Machine-learning estimates, not calculations

When an Y vacancy neighboring interstitial vanadium in cubic yttrium(III) oxide is calculated with estimated HSE06, the pair binding energy for V_Y′′′ + vanadium_i•• ⇌ (V_Y-vanadium_i)′ (positive = bound) is 3.53 eV. We ran surrogate r2SCAN on Zn migration by the vacancy mechanism in Pt (Fm-3m) (fcc, on Pt's site, paired with a vacancy of Pt) and found that its long-range migration barrier is 1.25 eV. When barium on the gallium site next to substitutional beryllium on the gallium sublattice in wurtzite GaN is calculated with ML-predicted HSE06, the stabilization energy of the pair in Ba_Ga(0) + Be_Ga(-1) → Ba_Ga–Be_Ga(-1) is 0.98 eV. We ran ML-predicted r2SCAN on Pt_C–V_C pair [0] in C (Fd-3m) (diamond-cubic) and found that its rate-limiting migration barrier is 8.54 eV. We ran ML-HSE06 on a single P atom replacing Al directly beside a single Na interstitial in wurtzite AlN (P63mc) and found that its binding energy (Fermi level at mid-gap) is -1.06 eV. When Al at a site normally held by In and Nb occupying one In site side by side in zinc-blende InP is calculated with estimated HSE06 (remark: shallow levels aren't counted), the E_C − ε(+1/0) is 0.33 eV. When Bi migration by the interstitial mechanism in SnO (P4/nmm) (tetragonal, charge -1) is calculated with surrogate r2SCAN, the hopping barrier for long-range diffusion is 0.83 eV. When the nearest-neighbour pair of one O atom in place of a host Si atom and substitutional Ga on the Si site in 3C-SiC is calculated with ML-estimated HSE06, the energy released by the reaction Ga_Si(-1) + O_Si(+2) → Ga_Si–O_Si(+1) is 1.17 eV.